Machine-learning estimates, not calculations

monoclinic HfO2, F-Cu pair (F_i–Cu_i) by estimated HSE → binding energy for (Cu_i-F_i)^• from Cu_i^•• + F_i′ (energy cost of separating the pair) 0.86 eV
molybdenite (MoS2) [P63/mmc, hexagonal], Li-Ga pair (Li_i–Ga_Mo) by ML-estimated HSE (remark: shallow levels aren't counted) → E_CBM - E(0/-1) 1.26 eV
monoclinic ZrO2, W-S pair (W_Zr–S_O) by ML-estimated HSE → binding energy for (S_O-W_Zr)^•• from S_O^× + W_Zr^•• (energy cost of separating the pair) 0.42 eV
hexagonal BN, C-Sn pair (C_i–Sn_B) by surrogate HSE → binding energy for (Sn_B-C_i)^•• from Sn_B^• + C_i^• (energy cost of separating the pair) -0.5 eV